Predictions of a model fitted to DFT for known or invented materials (not simulated directly):

When Pb in Au at 450 K is calculated with ML-DFT (r2SCAN), the grain-boundary segregation free energy ΔG<sub>seg</sub> is -0.5 eV.
When FeVO(PO<sub>4</sub>) in P-1 is calculated with ML-r2SCAN+U, the formation energy per atom is -2.3 eV/atom.
When LiMg<sub>3</sub>AlTe<sub>5</sub> in C222 is calculated with ML-r2SCAN+rVV10, the direction-averaged phonon thermal conductivity of the isotopically pure crystal at 300 K from the Boltzmann transport equation with r2SCAN is 7 W/(m·K).
When Cu at infinite dilution in W in Pm-3n is calculated with ML-DFT (r2SCAN), the ΔH<sub>sol</sub> (elemental solute reference) is 1.2 eV.
When Ni<sub>2</sub>Ga<sub>3</sub> on top of BAs (001) is calculated with ML-DFT (r2SCAN), the interface energy per unit area is 1.1 J m⁻².
We ran an ML model of a dielectric-dependent hybrid + SOC on the PbTiO<sub>3</sub>/LaGa<sub>x</sub>Sc<sub>1−x</sub>O<sub>3</sub> (x = 0.5) heterojunction, pseudomorphic on Ba<sub>0.5</sub>Sr<sub>0.5</sub>TiO<sub>3</sub>(001) (remark: this method failed a lab check) and found that its ΔE<sub>v</sub> (PbTiO<sub>3</sub> relative to LaGa<sub>0.5</sub>Sc<sub>0.5</sub>O<sub>3</sub>) is 1.2 eV.
We ran ML-DFT (r2SCAN) on a-HfO<sub>2</sub> with a W<sub>3</sub>Nb metal gate, interfacial oxygen 2 nm⁻² (remark: a learned potential made the glass; this method failed a lab check) and found that its Φ<sub>m</sub>,eff is 4.0 eV.
We ran ML-r2SCAN on a learned potential's paths on interstitial O (O<sub>i</sub>) diffusion in zinc-blende CaO (path: the easiest) and found that its migration barrier is 1.1 eV.
We ran ML-r2SCAN with hybrid band edges on an a-Si<sub>0.7</sub>Ca<sub>0.3</sub>O<sub>1.7</sub>/GaN gate stack (remark: a learned potential made the glass; this method failed a lab check) and found that its electron tunneling barrier is 3.3 eV.
When FeNi2PdN in P4/mmm is calculated with ML-DFT (r2SCAN), the shear modulus is 80 GPa.
We ran ML-DFT (r2SCAN) on a Co<sub>2</sub>CuAl(110) slab in P4/mmm and found that its workfunction is 4.6 eV.
When a-SiO<sub>2</sub> with a TiNb metal gate is calculated with ML-DFT (r2SCAN) (remark: a learned potential made the glass), the unrelaxed work of separation is 3.1 J m⁻².
When Ge<sub>4</sub>Se<sub>7</sub>F<sub>2</sub> in C2 is calculated with ML-HSE06+D3, the estimated energy band gap is 2.6 eV.
We ran ML-DFT (r2SCAN) on Y<sub>7</sub>Ga<sub>4</sub>Ag<sub>6</sub>Ru in C2/m and found that its formation energy per atom is -0.5 eV/atom.
When Ni2(O3)(SeO4) in Pmn21 is calculated with ML-r2SCAN+U, the average electron effective mass is 3 mₑ.
We ran ML-DFT (r2SCAN) on EuRu<sub>2</sub>CP in Cmcm and found that its free-carrier plasma frequency is 2.5 eV.
When Ge<sub>6</sub>Sb<sub>3</sub>F<sub>2</sub>Se in C2/m is calculated with ML-r2SCAN+rVV10, the estimated energy band gap is 0.0 eV.
We ran ML-r2SCAN+rVV10 with HSE06 band edges on the N<sub>Te</sub> defect in AgCuZnSnTe<sub>4</sub> in I-4 (remark: further charges may be stable) and found that its acceptor level (0/-) above E<sub>v</sub> is 0.0 eV.
When an YAsS(311) slab in Fmm2 is calculated with ML-RPBE, the hydrogen adsorption energy calculated with the RPBE functional is 0.3 eV.
We ran ML-DFT (r2SCAN) on Nb<sub>2</sub>C<sub>2</sub>Se in C2/c and found that its estimated energy band gap is 0.0 eV.
We ran ML-DFT (r2SCAN) on Ti<sub>6</sub>Te<sub>4</sub>Mo<sub>2</sub>C<sub>9</sub> in Pmm2 and found that its formation energy per atom is -0.5 eV/atom.
When amorphous Sb71Mg29 oxide is calculated with ML-DFT (r2SCAN) (remark: a learned potential made the glass), the dielectric constant κ (static) is 13.
We ran ML-r2SCAN with HSE06 band edges on the H<sub>i</sub> defect in CaBrF in P4/nmm (remark: further charges may be stable) and found that its donor level (+/0) above E<sub>v</sub> is 3.6 eV.
We ran ML-r2SCAN+rVV10 with HSE06 band edges on the F<sub>S</sub> defect in Ge<sub>2</sub>SeS in Pmc2<sub>1</sub> (in the growth that favours it most) (remark: further charges may be stable) and found that its formation energy with the Fermi level at midgap is 1.3 eV.
When bilayer MnI2 is calculated with ML-r2SCAN+rVV10 (remark: this method failed a lab check), the interlayer separation energy is 0.20 J m⁻².
We ran ML-DFT (r2SCAN) on a PtSi<sub>4</sub>Al(331) slab in F-43m and found that its surface energy per unit area is 0.9 J m⁻².
When a CsRbLu<sub>2</sub>Be<sub>2</sub>S<sub>6</sub>(001) slab in Cmcm is calculated with ML-r2SCAN+rVV10, the surface energy per unit area is 0.4 J m⁻².
When glassy Zn<sub>0.35</sub>Ga<sub>0.28</sub>Si<sub>0.25</sub>Al<sub>0.12</sub>O<sub>1.45</sub> is calculated with ML-r2SCAN+rVV10 (remark: a learned potential made the glass), the E<sub>form</sub> is -2.3 eV/atom.
We ran ML-DFT (r2SCAN) on a Sc<sub>4</sub>Pd<sub>2</sub>Au<sub>5</sub>(10-2) slab in P2/m and found that its surface energy per unit area is 1.2 J m⁻².
When Li<sub>3</sub>ZrIn<sub>3</sub>Hg<sub>3</sub>Te<sub>12</sub> in Cm is calculated with ML-DFT (r2SCAN), the ion-clamped dielectric constant (r²SCAN) is 9.
We ran ML-hybrid DFT (HSE06) on CaInF<sub>5</sub> in P2<sub>1</sub>/c and found that its high-frequency dielectric constant is 2.1.
When a Ra<sub>4</sub>Li<sub>5</sub>GdScAg<sub>5</sub>S<sub>12</sub>(011) slab in P1 is calculated with ML-DFT (r2SCAN), the surface energy per unit area is 0.5 J m⁻².